According to ML-r2SCAN+rVV10, amorphous Fe50Sr50 oxide (remark: a learned potential made the glass) has a formation energy of -2.60 eV/atom.
According to ML-r2SCAN+rVV10, amorphous As86Ni14 oxynitride with 35% N (remark: a learned potential made the glass) has a density of 4.41 g/cm³.
At the ML-r2SCAN+rVV10 level, amorphous In51Ga30Sn19 oxide (remark: a learned potential made the glass) shows a formation energy of -1.84 eV/atom.
According to ML-r²SCAN, C6IrSn (Pm-3, #200) has a bulk modulus of 118 GPa.
At the ML-r²SCAN level, CuTh2S3 (P-3m1, #164) shows a formation energy of -1.72 eV per atom.
At the ML-r²SCAN level, the Ca3BeSe4 (110) surface (P-43m, #215) (from the bulk band edges) shows an ionization potential of 5.22 eV.
At the ML-r²SCAN level, the Zr2RuCu3 (10-10) surface (P6_3/mmc, #194) shows a work function of 3.66 eV.
At the ML-HSE06 level, the NiScO2 (01-12) surface (R-3m, #166) (from the bulk band edges) shows an ionization potential of 4.85 eV.
According to ML-r2SCAN+rVV10 with HSE06 band edges, V(110) bonded to Ca-ended CaZrO3(010) has an electron barrier of 0.90 eV.
According to ML-r2SCAN+rVV10, the hexagonal La10Si8O3(10-10)/cubic FeNi3(100) interface (remark: this method failed a lab check) has a work of separation of 3.17 J/m².
According to ML-r2SCAN+rVV10, a-Zn0.75Ba0.25O (remark: a learned potential made the glass) has a formation energy of -1.90 eV/atom.
At the ML-r2SCAN+rVV10 with HSE06 band edges level, a hexagonal TaB2(10-11) contact to trigonal Ge2As2Te5(0001) (remark: this method failed a lab check) shows an electron barrier of -0.02 eV.